Estimates, from a fitted model

Table 1. Selected properties of TlScO2. ML-estimated band-gap energy: 2.64 eV